Compound & Symmetry & Method & DOS(E$_{F}$) (with SOC) [per eV per atom] \\
\hline
Ca2Zn4GaAl3 & P-4m2 & ML-r2SCAN meta-GGA & 0.343 \\
monoclinic Sr$_{2}$Mg$_{3}$Pd$_{2}$ & C2/m, No. 12 & ML-r2SCAN meta-GGA & 0.471 \\